Approximate values from a learned model for materials that may not exist (not simulated directly)

Formula  Space group  Method  SOC-induced conduction-band spin splitting [meV]
C13H20BrNO4  P-1  ML-r²SCAN + spin-orbit coupling  0.0